# Predictions of a model fitted to DFT

With ML-r2SCAN meta-GGA, we obtain for HfAlHg2AsO7 (space group Pnc2, orthorhombic) a formation energy per atom of -2.1 eV atom⁻¹.
With ML-r2SCAN meta-GGA, we obtain for Zn6Cu5Mg (space group C2/m, monoclinic) a formation energy per atom of -0.1 eV atom⁻¹.
Calculations on Zr2Mo3Ge (space group P-3m1, trigonal) with ML-r2SCAN meta-GGA yield a formation energy per atom of -0.2 eV atom⁻¹.
Calculations on In32P31O (space group P-43m, cubic) with ML-r2SCAN+rVV10 yield a formation energy per atom of -0.4 eV atom⁻¹.
With ML-r2SCAN+rVV10, we obtain for NaCaGa4N4 (space group P2/m, monoclinic) a formation energy per atom of -0.6 eV atom⁻¹.
Calculations on Ti5Ni4Zn (space group Pm, monoclinic) with ML-r2SCAN meta-GGA yield a formation energy per atom of -0.3 eV atom⁻¹.
Calculations on La2Bi2Ti3Se12 (space group Pc, monoclinic) with ML-r2SCAN meta-GGA yield a formation energy per atom of -1.3 eV atom⁻¹.
With ML-r2SCAN+rVV10, we obtain for CaZnS2 (space group Pmn21, orthorhombic) a formation energy per atom of -1.6 eV atom⁻¹.